Surrogate-model predictions

Compound & Theory & Work of separation [J/m²] \\
\hline
Nb$_3$Sn(110) on BaAg$_5$(11$\bar{2}$1) & ML-estimated r2SCAN+rVV10 & 2.4 \\